Estimated by a model fitted to DFT

Task: estimate the ML-estimated r2SCAN+rVV10 result for a P6/mmm yttrium disilicide (112̄0)/Pa3̄ platinum diphosphide (100) junction (remark: this method failed a lab check: work of separation).
Answer: work of separation 1.64 J/m²

Q: What does ML-estimated r2SCAN+rVV10 give for a P3̄m1 discandium carbide (0001)/Fm3̄m sodium bromide (100) junction (remark: this method failed a lab check: work of separation)?
A: The work of separation is 0.51 J/m².

Q: What does ML-estimated r2SCAN+rVV10 give for a Pm3̄m NdCd(110)/P6₃/mmc tungsten disulfide (0001) junction (remark: this method failed a lab check: work of separation)?
A: The work of separation is 0.94 J/m².

Q: What does ML-estimated r2SCAN+rVV10 give for P4/mmm MnGa(001) on Fm-3m Pt(100)?
A: The work of separation is 6.24 J/m².

Task: estimate the ML-estimated r2SCAN+rVV10 result for a P4/mmm titanium aluminide (001)/Cmcm chromium monoboride (111) junction.
Answer: work of separation 4.92 J/m²

Task: estimate the ML-estimated r2SCAN+rVV10 result for C2/c Pd5B2(100) on Fm-3m ZrO2(110) (remark: this method failed a lab check: work of separation).
Answer: work of separation 1.58 J/m²

Q: What does ML-estimated r2SCAN+rVV10 give for a Fm3̄m tantalum nitride (100)/Pmc2₁ InGaN₂(110) [wurtzite (10-10)] junction (remark: this method failed a lab check: work of separation)?
A: The work of separation is 1.94 J/m².

Task: estimate the ML-estimated r2SCAN+rVV10 result for an I4₁/amd dimolybdenum nitride (100)/I4/mmm indium(101) junction.
Answer: work of separation 2.04 J/m²

Task: estimate the ML-estimated r2SCAN+rVV10 result for Pnnm OsP2(010) on Fd-3m C(110).
Answer: work of separation 3.21 J/m²

Task: estimate the ML-estimated r2SCAN+rVV10 result for a Pm3̄m ZrRu(110)/Fd3̄m silicon(110) junction (remark: this method failed a lab check: work of separation).
Answer: work of separation 3.85 J/m²

Task: estimate the ML-estimated r2SCAN+rVV10 result for P4/nmm LaCuOSe(100) on Pca21 ZrO2(110).
Answer: work of separation 1.41 J/m²

Task: estimate the ML-estimated r2SCAN+rVV10 result for a P6₃/mmc titanium(101̄1)/I4₁/amd dimolybdenum nitride (001) junction.
Answer: work of separation 4.67 J/m²

Task: estimate the ML-estimated r2SCAN+rVV10 result for a P6/mmm titanium diboride (0001)/Cmcm CaTi₂O₄(010) junction.
Answer: work of separation 4.35 J/m²

Q: What does ML-estimated r2SCAN+rVV10 give for Pnma NiSi(001) on P63/mmc WS2(0001) (remark: this method failed a lab check: work of separation)?
A: The work of separation is 0.56 J/m².

Q: What does ML-estimated r2SCAN+rVV10 give for a P6/mmm hafnium diboride (0001)/P6₃mc aluminum nitride (0001)A junction (remark: this method failed a lab check: work of separation)?
A: The work of separation is 4.59 J/m².

Q: What does ML-estimated r2SCAN+rVV10 give for Cmmm Ta5B6(111) on Fm-3m TbAs(100)?
A: The work of separation is 2.23 J/m².